Estimates for ideal, clean interfaces

[surrogate r²SCAN+rVV10] W(110) (Im-3m)/CdSe(10-10) (P6_3mc) (remark: this method failed a lab check: work of separation): interfacial work of separation = 1.78 J/m2
[surrogate r²SCAN+rVV10] Pd(111) (Fm-3m)/YZn(110) (Pm-3m): interfacial work of separation = 4.25 J/m2
[surrogate r²SCAN+rVV10] P21/m ZrTe3(10-1) on Cmce BaSiN2(010) (remark: this method failed a lab check: work of separation): interfacial work of separation = 0.61 J/m2
[surrogate r²SCAN+rVV10] Nb(100) (Im-3m)/MnSb(10-10) (P6_3/mmc): interfacial work of separation = 2.91 J/m2
[surrogate r²SCAN+rVV10] ZnGa2Se4(100) (I-4)/GaN(11-20) (P6_3mc): interfacial work of separation = 0.42 J/m2
[surrogate r²SCAN+rVV10] Pd3S(111) (Cmcm)/TaO2(110) (P4_2/mnm): interfacial work of separation = 1.88 J/m2
[surrogate r²SCAN+rVV10] Nb(100) (Im-3m)/Zr2Ni(211) (I4/mcm): interfacial work of separation = 3.77 J/m2
[surrogate r²SCAN+rVV10] SrRuO3(010) (Pnma)/HfO2(001) (P4_2/nmc) (remark: this method failed a lab check: work of separation): interfacial work of separation = 1.26 J/m2
[surrogate r²SCAN+rVV10] Au(111)/NaTaO3(120) (orthorhombic perovskite type) (remark: this method failed a lab check: a work of adhesion's change between two substrates): interfacial work of separation = 0.54 J/m2
[surrogate r²SCAN+rVV10] ScAl3(100) (Pm-3m)/CaAg(001) (Cmcm): interfacial work of separation = 1.95 J/m2
[surrogate r²SCAN+rVV10] NiAl(110) (Pm-3m)/NbGa3(112) (I4/mmm): interfacial work of separation = 2.73 J/m2
[surrogate r²SCAN+rVV10] MoO2(101) (P4_2/mnm)/Bi(01-12) (R-3m): interfacial work of separation = 0.89 J/m2
[surrogate r²SCAN+rVV10] PtCoO2(01-12) (R-3m)/RuTe2(100) (Pa-3) (remark: this method failed a lab check: work of separation): interfacial work of separation = 1.37 J/m2
[surrogate r²SCAN+rVV10] Fm-3m ThN(100) on I41/amd Sn(101): interfacial work of separation = 1.69 J/m2
[surrogate r²SCAN+rVV10] Ta(110)/K-terminated KMgF3(001) (cubic perovskite type) (remark: this method failed a lab check: a work of adhesion's change between two substrates): interfacial work of separation = 0.44 J/m2
[surrogate r²SCAN+rVV10] Tm(0001) (P6_3/mmc)/BaMg2As2(0001) (P-3m1) (remark: this method failed a lab check: work of separation): interfacial work of separation = 1.62 J/m2
[surrogate r²SCAN+rVV10] NbAs(001) (I4_1md)/Sb(01-15) (R-3m): interfacial work of separation = 2.98 J/m2
[surrogate r²SCAN+rVV10] C2/c Cu6Sn5(001) on P42/n Zr3Si(100): interfacial work of separation = 3 J/m2
[surrogate r²SCAN+rVV10] ZrH2(101) (I4/mmm)/AgGaTe2(110) (I-42d) (remark: this method failed a lab check: work of separation): interfacial work of separation = 1.09 J/m2
[surrogate r²SCAN+rVV10] LaRu2(110) (Fd-3m)/PbSe(110) (Fm-3m) (remark: this method failed a lab check: work of separation): interfacial work of separation = 1.88 J/m2
[surrogate r²SCAN+rVV10] P6/mmm YGa2(0001) on P4/nmm BaHfN2(001) (remark: this method failed a lab check: work of separation): interfacial work of separation = 1.21 J/m2
[surrogate r²SCAN+rVV10] NbB(010) (Cmcm)/BaSnF6(11-20) (R-3) (remark: this method failed a lab check: work of separation): interfacial work of separation = 2.66 J/m2
[surrogate r²SCAN+rVV10] CuAl(10-1) (C2/m)/BaMoO4(001) (I4_1/a) (remark: this method failed a lab check: work of separation): interfacial work of separation = 1.04 J/m2
[surrogate r²SCAN+rVV10] KYS2(10-14) (R-3m)/Bi2O2Se(103) (I4/mmm): interfacial work of separation = 0.98 J/m2